Machine-learning estimates, not calculations

formula	functional	remark	work of separation [J/m²]
Ca (001) deposited on BaWO4 (101) (scheelite type)	ML-predicted r2SCAN+rVV10	this method failed a lab check: a work of adhesion's change between two substrates	0.8
NbRu (101) (P4/mmm)/TiB2 (0001) (P6/mmm) interface	ML-predicted r2SCAN+rVV10	-	5.8
NiGe (011) (Pnma)/PtTe (0001) (R-3m) interface	ML-predicted r2SCAN+rVV10	-	0.9
Cu3Sn (021) (Pmmn)/SrF2 (111) (Fm-3m) interface	ML-predicted r2SCAN+rVV10	this method failed a lab check: work of separation	0.4
NbFeSb (100) (F-43m)/ZnRh2O4 (100) (Fd-3m) interface	ML-predicted r2SCAN+rVV10	-	3.9
CaAg (001) (Cmcm)/LaCuO3 (01-12) (R-3c) interface	ML-predicted r2SCAN+rVV10	-	4.2
FePt (101) (P4/mmm)/PtSb (10-10) (P63/mmc) interface	ML-predicted r2SCAN+rVV10	-	2
Ho (0001) (P63/mmc)/BaTiF6 (11-20) (R-3m) interface	ML-predicted r2SCAN+rVV10	this method failed a lab check: work of separation	1.9
I41md TaP(101) on Fm-3m Al(111)	ML-predicted r2SCAN+rVV10	-	2.4
BaMg2Sb2 (0001) (P-3m1)/AlAs (111)A (F-43m) interface	ML-predicted r2SCAN+rVV10	-	1
TlInS2 (0001) (P63/mmc)/MgTe (10-10) (P63mc) interface	ML-predicted r2SCAN+rVV10	-	0.2
Fe (110) deposited on Sc-terminated ScB2 (0001) (aluminium diboride type)	ML-predicted r2SCAN+rVV10	this method has passed no lab check, and failed one on pairs that react	3.9
Ho2O2Se (01-11) (P-3m1)/PtO2 (010) (Pnnm) interface	ML-predicted r2SCAN+rVV10	-	1.9
NbPd3 (001) (I4/mmm)/HgPo (110) (Fm-3m) interface	ML-predicted r2SCAN+rVV10	-	2.5
Hf3Ge2 (110) (P4/mbm)/RuTe2 (110) (Pa-3) interface	ML-predicted r2SCAN+rVV10	this method failed a lab check: work of separation	3
TbHg (110) (Pm-3m)/Sr2SnS4 (100) (Ama2) interface	ML-predicted r2SCAN+rVV10	this method failed a lab check: work of separation	1.7
Mo2C (111) (Pbcn)/Mg (10-10) (P63/mmc) interface	ML-predicted r2SCAN+rVV10	-	2.7
NiAl (110) deposited on C-terminated W2C (110) (ζ-Fe2N type)	ML-predicted r2SCAN+rVV10	this method has passed no lab check, and failed one on pairs that react	2.6
PdGa (100) (P213)/NiSi (011) (Pnma) interface	ML-predicted r2SCAN+rVV10	-	2.6
Pm-3n V3Si(110) on I41/a BaAu2O4(112)	ML-predicted r2SCAN+rVV10	this method failed a lab check: work of separation	6.4
R-3c AlF3(10-14) on Aea2 Si2CN4(100)	ML-predicted r2SCAN+rVV10	-	1.2
Cu2ZnSnS4 (100) (I-4)/BiOF (001) (P4/nmm) interface	ML-predicted r2SCAN+rVV10	-	0.3
Cr (110) deposited on PtCoO2 (11−20) (delafossite type)	ML-predicted r2SCAN+rVV10	this method has passed no lab check, and failed one on pairs that react	3.9
YB4 (001) (P4/mbm)/NaH (100) (Fm-3m) interface	ML-predicted r2SCAN+rVV10	this method failed a lab check: work of separation	1.9
Ti (10-10) (P63/mmc)/TiSi2 (111) (Fddd) interface	ML-predicted r2SCAN+rVV10	-	4
P4/mmm Ba2Nb5O9(001) on P21/c SrBiO3(10-1)	ML-predicted r2SCAN+rVV10	this method failed a lab check: work of separation	2.2
R3m Ga3PO7(11-20) on Fm-3m CaO(100)	ML-predicted r2SCAN+rVV10	-	1.6
P63/mmc Nb2AlC(0001) on Cmcm BaZnOS(010)	ML-predicted r2SCAN+rVV10	this method failed a lab check: work of separation	1.8
CoPt (101) (P4/mmm)/Hf2Ge (211) (I4/mcm) interface	ML-predicted r2SCAN+rVV10	-	4
NiSi2 (111) (Fm-3m)/Ta6S (001) (C2/c) interface	ML-predicted r2SCAN+rVV10	-	3.8
CuZn (110) deposited on TiO2 (101) (anatase structure)	ML-predicted r2SCAN+rVV10	this method failed a lab check: a work of adhesion's change between two substrates	0.8
Na(110) on BaWO4(101) (scheelite structure)	ML-predicted r2SCAN+rVV10	this method failed a lab check: a work of adhesion's change between two substrates	0.5